Formula	Space group	Case	Method	Remark	Result
orthorhombic Y2Cu	Pnma	-	ML-HSE	-	estimated bandgap 0.00 eV
LuMo(AsO4)3	R3c	(11-20) surface	ML-r²SCAN	-	IP 8.29 eV
CrPt3Cu2	Cmmm	(001) surface	ML-r²SCAN	-	surface energy 1.93 J/m²
orthorhombic Ca23ZnSn4O32	Cmmm	-	ML-r²SCANh	-	estimated bandgap 4.49 eV
orthorhombic Sr2InAlO5	Ima2	-	ML-r²SCAN	-	incompressibility 119 GPa
a-Si26.8Mg13.2O46.9N13.2	-	-	ML-r²SCAN with HSE06's shift	a learned potential made the glass; this method failed a lab check	estimated optical band gap Eg from the Tauc plot 5.53 eV
monoclinic CeAsS3	C2/c	-	ML-r²SCAN+rVV10	-	average electron effective mass 9.1 m₀
nickel-molybdenum-titanium amorphous alloy (52 at.% Ni, 41 at.% Mo and 7 at.% Ti)	-	-	ML-r²SCAN	a learned potential made the glass	formation energy 0.08 eV atom⁻¹